formula & space group & system & theory & remark & result \\
\hline
InP(110)/PdGa interface & - & - & ML-DFT (r2SCAN) & - & interface energy 0.86 J m-2 \\
CrW2N3(110) & #63 & - & ML-DFT (LDA) & - & WF 4.92 eV \\
YRuGe2 & #2 & - & ML-DFT (r2SCAN) & without LO-TO splitting & top zone-centre optical mode 279 1/cm \\
Ir(110)–ML WS2 interface & - & - & ML-r2SCAN+rVV10 with HSE06 band edges & this method failed a lab check & n-type SBH 0.94 eV \\
Ba4Nb2O9 & #176 & substitutional Ti impurity at the Nb site, at the allowed chemical potentials that minimize its formation energy & ML-r2SCAN with HSE06 band edges & further charges may be stable & formation energy with the Fermi level at midgap -0.34 eV \\
La2O2Se(0001) with a Ba2ZrO4(001) overlayer & - & - & ML-r2SCAN+rVV10 & this method failed a lab check & work of separation W_sep 0.85 J m-2 \\
Pb5ZnGa6S15 & Ama2 & neutral Pb vacancy, Pb-rich & ML-DFT (r2SCAN) & - & formation energy E_f 3.27 eV \\
NaSbSe2 & #14 & - & ML-r2SCAN and r2SCAN+rVV10 & - & total (electronic + ionic) dielectric constant 21.9 \\
In2WO5 & #2 & - & ML-DFT (r2SCAN) & - & hole mass 2.10 mₑ \\
K10Be4O9 & #2 & - & ML-DFT (r2SCAN) & - & r2SCAN high-frequency relative permittivity 2.56 \\
Mo3W on amorphous Al2O3 & - & - & ML-DFT (r2SCAN) & a learned potential made the glass & W_sep (unrelaxed) 2.32 J m-2 \\
LiBaLa2N3(11-22) & #194 & - & ML-DFT (r2SCAN) & - & ionisation energy 2.25 eV \\
crystalline Ta3TiN4 on amorphous ZrO2 with 4.5 O/nm² between them & - & - & ML-DFT (r2SCAN) & a learned potential made the glass; this method failed a lab check & Φm,eff 4.41 eV \\
Pnma SrY2O4(100) on F-43m GaN(100) & - & - & ML-r2SCAN+rVV10 & this method failed a lab check & work of separation W_sep 2.16 J m-2 \\
BeHgSi2P4 & #82 & - & ML-HSEsol & - & high-frequency dielectric constant 9.8 \\
Ag3NbSe2S2 & #35 & substitutional Ti impurity at the Nb site, at the allowed chemical potentials that minimize its formation energy & ML-r2SCAN+rVV10 with HSE06 band edges & further charges may be stable & formation energy with the Fermi level at midgap 0.15 eV \\
Pd3MgBi & #8 & - & ML-r2SCAN+rVV10 & - & predicted bandgap 0.00 eV \\
Y5HfTi3Te4N5 & P-1 & (010) surface & ML-DFT (r2SCAN) & - & WF 3.27 eV \\
GaSb(100)/NbB interface & - & - & ML-r2SCAN with HSE06 band edges & this method failed a lab check & n-type SBH 0.46 eV \\
Nb12Ga3Si & #47 & v_Si migration, path: the easiest & ML-r2SCAN on a learned potential's paths & - & Em 1.72 eV \\
Fr3TlI4(01-18) & #166 & - & ML-DFT (r2SCAN) & - & surface formation energy 0.09 J m-2 \\
Ag2UF6 & #71 & - & ML-r2SCAN+U & without LO-TO splitting & top zone-centre optical mode 449 1/cm \\
La6MnGe2S14 & #143 & 300 K & ML-DFT (r2SCAN) & - & lattice thermal conductivity without isotope scattering 1.91 W m-1 K-1 \\
Ca4Hg2Au3O9 & #2 & - & ML-DFT (r2SCAN) & - & isotopically pure average lattice thermal conductivity at 300 K (r2SCAN, BTE) 3.7 W m-1 K-1 \\
La5PtAg2 & #55 & - & ML-DFT (r2SCAN) & - & predicted bandgap 0.00 eV \\
sulvanite-type Cu3TaTe4 & - & substitutional W impurity at the Ta site & ML-hybrid DFT (HSE06) & further charges may be stable & (0/-) defect level above the top of the valence band 1.56 eV \\
LuBiS2 & R-3m & neutral S vacancy, S-rich & ML-DFT (PBEsol) & - & formation energy E_f 2.87 eV \\
Lu2WO6(001) with a cubic ZnS(110) overlayer & - & - & ML-r2SCAN+rVV10 & this method failed a lab check & work of separation W_sep 1.09 J m-2 \\
MgGd2OsO6 & #46 & - & ML-DFT (r2SCAN) & - & electron effective mass m* 4.7 mₑ \\
Mn(H2AsO2)2 & #148 & - & ML-hybrid DFT (HSE06) & - & predicted bandgap 4.50 eV \\
Sr3Lu2O5Te & #123 & - & ML-DFT (r2SCAN) & - & r2SCAN high-frequency relative permittivity 4.49 \\
Y3MnAl3Ge2 & #189 & - & ML-DFT (r2SCAN) & - & G-modulus 66 GPa \\